The numbers that follow are not calculations or measurements: all are machine-learned estimates of what the specified method would give. Some random noise has been added.

The ML-DFT-HSE06 data give the pair binding energy for neutral defects (isolated defects minus complex) for the V_{O}–Hᵢ center in ordered Hf₀.₅Zr₀.₅O₂ (Pc, ordered alloy phase) as 2.47 eV.
ML-DFT-HSE06 | Cl on O's site next to interstitial Pt in anatase TiO2 (I41/amd) | binding energy (positive if they attract) (between neutral defects) | about -0.3 eV
Q: What is the ML-DFT-HSE06 binding energy Eb for neutral pair from neutral constituents (positive means attraction) for the (Vac_O–Sn_La) defect complex in hexagonal lanthanum(III) oxide (P-3m1, trigonal)? A: about 1.45 eV.
For reference, the ML-DFT-HSE06 pair binding energy (energy of the isolated neutral defects minus that of the neutral pair) for a pair of adjacent defects in MoTe2 monolayer comprising an added iron atom on top of the layer and an added cobalt atom on top of the layer is about 1.0 eV.
The ML-DFT-HSE06 data give the pair binding energy (neutral defects, positive = bound) for Ru on In's site next to interstitial C in bixbyite In2O3 (Ia-3) as 1.9 eV.
Evaluating the complex binding energy (neutral pair from neutral constituents, isolated defects minus complex) for a nearest-neighbor $\mathrm{Ta_{i}}$–$\mathrm{Li_{Ga}}$ pair in GaSb with ML-DFT-HSE06 gives 1.8 eV.
With exchange and correlation described by ML-DFT-HSE06, the complex binding energy (neutral defects, energy cost of separating the pair) for Pt_Al-Cr_i in θ-aluminum(III) oxide is 3.07 eV.
Within ML-DFT-HSE06, the binding energy for neutral defects (positive means attraction) for the Zn–W complex (Zn_i–W_i) in monoclinic gallium(III) oxide comes to -0.6 eV.
Applied to S on As's site next to interstitial Pt in cubic BAs (F-43m), ML-DFT-HSE06 gives the E_bind (energy cost of separating the pair) for neutral pair from neutral constituents as 1.53 eV.
